{"compound": "a-SiO₂/a-HfO₂ interface with Na–Dy oxide interlayer (cation ratio 75:25)", "method": "ML-r2SCAN", "remark": "a learned potential made the glass; this method failed a lab check; the HfO2 is largely crystalline", "V_th shift [V]": -1.351}
{"compound": "SiO₂ (101) [I4̄2d]/ZnF₂ (100) stack", "method": "ML-r²SCAN+rVV10", "remark": "this method failed a lab check", "interface separation energy [J m-2]": 2.01}
{"compound": "LiHWO₄ (0 1 0)", "space_group": "Pc", "method": "ML-r²SCAN+D4", "specific surface energy [J m-2]": 0.40}
{"compound": "yttrium tungsten sulfide Y₂W₂S₇", "space_group": "Fd3̄m", "system": "(1 1 1)-oriented surface", "method": "ML-RPBE", "*CO adsorption energy ΔE from RPBE [eV]": -0.81}
{"compound": "Hf₉Ti₄Fe₃I₉Br₃", "space_group": "P1", "method": "ML-r²SCAN+rVV10", "shear elastic modulus [GPa]": 20.4}
{"compound": "tin", "space_group": "Fd3̄m", "system": "Al at infinite dilution", "method": "ML-r2SCAN", "solution energy relative to the elemental solute [eV]": 0.39}
{"compound": "PdCu₃ (110)/NiSb (0001) stack, fit 2", "method": "ML-r²SCAN+rVV10", "remark": "this method failed a lab check", "interface separation energy [J m-2]": 3.45}
{"compound": "ZrMn₃SnPbO₁₁", "space_group": "I4̄m2", "method": "ML-r²SCANh", "remark": "without LO-TO splitting", "highest-frequency Γ mode without LO–TO splitting [cm-1]": 744}
{"compound": "In₀.₀₆₂₅Al₀.₉₃₇₅Sb/AlSb interface on a (001) GaP₀.₂₅Sb₀.₇₅ substrate", "method": "ML-HSE06 with spin–orbit coupling", "remark": "this method failed a lab check", "valence band lineup (In₀.₀₆₂₅Al₀.₉₃₇₅Sb measured from AlSb) [eV]": 0.06}
{"compound": "chalcopyrite BeSnP₂", "system": "Fe replacing Sn", "method": "ML-r²SCAN with HSE06 band edges", "remark": "further charges may be stable", "acceptor ionization energy (0/-1) [eV]": 0.43}
{"compound": "crystalline HfInC₂–HfO₂ interface, interfacial oxygen 7 nm⁻²", "method": "ML-r2SCAN", "remark": "a learned potential made the glass", "unrelaxed interfacial separation energy per unit area [J m-2]": 2.78}
{"compound": "magnesium niobium oxide Mg₂Nb₂O₇", "space_group": "Fdd2", "method": "ML-r2SCAN", "remark": "without LO-TO splitting", "highest-frequency Γ mode without LO–TO splitting [cm-1]": 880}
{"compound": "cadmium platinum phosphide Cd₂PtP₄", "space_group": "Pnma", "system": "Cd vacancy", "method": "ML-r²SCAN with HSE06 band edges", "remark": "further charges may be stable", "acceptor ionization energy (0/-1) [eV]": 0.00}
{"compound": "francium sodium gadolinium fluoride Fr₂NaGdF₆", "space_group": "P1̄", "method": "ML-r2SCAN", "m_h [mₑ]": 19.2}
{"compound": "Sr₇Zr(BO₃)₆", "space_group": "R3̄", "system": "antisite Sr on the Zr sublattice, optimal growth conditions for forming the defect", "method": "ML-r²SCAN with HSE06 band edges", "remark": "further charges may be stable", "E_form (E_F at midgap) [eV]": -0.46}
{"compound": "single-layer phosphorene/Cd (0001) interface", "method": "ML-r²SCAN+rVV10", "unrelaxed separation energy per unit area [J m-2]": 0.54}